All results below come from a machine-learned surrogate that estimates what the named method would give; none is a calculation or measurement. Some random noise has been added.

Method: ML-HSE06; property: sequential binding energy (energy with which the preformed neutral cluster holds one further neutral interstitial); structure: Ge (Fd-3m) containing the Ti interstitial attached to the vacancy-dopant cluster Ga2V; value: 2.84 eV.
We consider a substitutional B atom and the C_i defect side by side in Ge, for which the ML-HSE06 pairing energy (isolated neutral defects minus neutral pair, positive if bound) is about 2.0 eV.
The ML-HSE06 result for the cluster binding energy (isolated neutral vacancy and dopants minus the neutral cluster) of a vacant site bordered by one Sn and three B in substitutional positions in germanium is 0.8 eV.
In ML-r2SCAN+rVV10, the film-substrate work of separation (including relaxation, with the impurity remaining on the surface where it is more stable) associated with the NiAl(110)/Si-ended 312 MAX-type Ti3SiC2(0001) stack with 0.19 ML of O between the layers (remark: this method has passed no lab check, and failed one on pairs that react) is 2.3 J/m2.
Property: pairwise binding energy; system: the first-neighbour pair formed by a single C atom replacing Si and Be at a site normally held by Ge in SiGe, ordered as zinc blende (the real alloy is random) (remark: all defects neutral); ML-HSE06 value: about 0.7 eV.
For reference, the ML-HSE06 neutral-pair binding energy for the first-neighbour pair formed by B substituting for Si and the Na_i defect in SiGe, ordered as zinc blende (the real alloy is random) is 1.6 eV.
With the ML-r2SCAN functional, the best-site segregation energy (interface minus semiconductor interior) for the Hf interstitial at the interface between Lu (hcp) and Si(111) (remark: an idealized interface) works out to -3.5 eV.
Question: For the Ag interstitial as a nearest neighbour of a single Pt interstitial in orthorhombic Si2N2O, what is the defect binding energy (pair and separate parts all uncharged, positive means bound) in ML-HSE06? Answer: 2.0 eV.
When the Zn_Si substitutional defect at the boundary between Si(111) and a film of ErAu (remark: an idealized interface) is treated with ML-r2SCAN, the segregation energy (energy change on moving the dopant from inside the semiconductor to its most stable interface site) is about -1.6 eV.
Within ML-r2SCAN+rVV10, the relaxed film-substrate work of separation for an interface holding 5.8e14 atoms/cm² of F between Sb(0001) and K2NiF4-type Sr2TiO4(001) (remark: this method failed a lab check: a work of adhesion's change between two substrates) comes to about 0.5 J/m2.
If ML-HSE06 is used for substitutional Ba on the Si site immediately neighbouring Ca occupying one Ge site in SiGe (F-43m), the resulting neutral binding energy (referenced to the two isolated neutral defects, positive if pairing is favoured) is 2.76 eV.
Checked the ML-HSE06 defect-defect binding energy for an adsorbed Zr atom next to the Si-on-Te substitution in monolayer MoTe2 (remark: all defects neutral) and got 0.30 eV.
